Predictions of a model fitted to DFT for real and hypothetical materials (not first-principles results).

With ML-r2SCAN meta-GGA, we obtain for Mg3PtAg2 (#164) a compression modulus of 87 GPa.

With ML-r2SCAN meta-GGA, we obtain for Ca3Au (#65) a compression modulus of 27 GPa.

With ML-r2SCAN+rVV10, we obtain for Ba8GeP7Au16 (#160) a compression modulus of 67 GPa.

With ML-r2SCAN meta-GGA, we obtain for Bi3Nb12SnO36 (#1) a compression modulus of 100 GPa.